Surrogate-model predictions

Calculations on an YP(100)/W2B(211) junction with estimated r²SCAN+rVV10 yield a work of separation of 2.71 J/m².

With estimated r²SCAN+rVV10, we obtain for a BaCO3(100)/trigonal La2O3(0001) junction a work of separation of 0.8 J/m².

With estimated r²SCAN+rVV10, we obtain for F-43m NbRuSb(100) on I-42d CuPN2(101) a work of separation of 2.99 J/m².

With estimated r²SCAN+rVV10, we obtain for Im-3m V(111) on Pm-3n Nb3Au(100) a work of separation of 4.55 J/m².

With estimated r²SCAN+rVV10, we obtain for a Zr3AlN(021)/YZn(110) junction a work of separation of 2.78 J/m².

With estimated r²SCAN+rVV10, we obtain for an YbIn(100)/TiB2(10-11) junction a work of separation of 2.17 J/m².

With estimated r²SCAN+rVV10, we obtain for a film of Li(110) on HfSi(210) (remark: this method has passed no lab check, and failed one on pairs that react) a work of separation of 1.76 J/m².

With estimated r²SCAN+rVV10, we obtain for a film of Au(111) on MgTiO3(0001) (remark: this method failed a lab check: a work of adhesion's change between two substrates) a work of separation of 0.76 J/m².

With estimated r²SCAN+rVV10, we obtain for a tetragonal MoO2(101)/CuInTe2(110) junction (remark: this method failed a lab check: work of separation) a work of separation of 0.88 J/m².

With estimated r²SCAN+rVV10, we obtain for P63/mmc Sm(0001) on Fm-3m Xe(111) (remark: this method failed a lab check: work of separation) a work of separation of 0.41 J/m².

With estimated r²SCAN+rVV10, we obtain for a Ge(100)/SiGe(110) junction a work of separation of 2 J/m².

With estimated r²SCAN+rVV10, we obtain for a Nb6C5(021)/Rh(100) junction a work of separation of 4.2 J/m².

Calculations on a LaZn(100)/NbRh3(100) junction with estimated r²SCAN+rVV10 yield a work of separation of 4.38 J/m².

With estimated r²SCAN+rVV10, we obtain for an YGe(001)/CuInS2(101) junction (remark: this method failed a lab check: work of separation) a work of separation of 1.46 J/m².

Calculations on a CoCr2O4(100)/RuS2(100) junction with estimated r²SCAN+rVV10 yield a work of separation of 1.57 J/m².

With estimated r²SCAN+rVV10, we obtain for a Ti2AlN(0001)/GaS(0001) junction (remark: this method failed a lab check: work of separation) a work of separation of 1.85 J/m².